Output of a DFT surrogate for known or invented materials.

Formula; Symmetry; System; Functional; Remark; Result
Cr4Si3; I222, no. 23; -; ML-r2SCAN, quasi-harmonic to first order; -; average linear CTE at room temperature (r2SCAN) 11.8 ×10⁻⁶ K⁻¹
TaS2 on GaSb(110); -; -; ML-r2SCAN meta-GGA; -; specific interface energy γi 0.28 J/m2
YGa2 on GaP(001); -; -; ML-r2SCAN with HSE06 band edges; this method failed a lab check; ΦBn 0.96 eV
In4HgAs4Se; R3m, no. 160; nitrogen incorporated on the selenium sublattice, in the growth that favours it most; ML-r2SCAN+rVV10 with HSE06 band edges; further charges may be stable; defect formation enthalpy with the Fermi energy at midgap 3.41 eV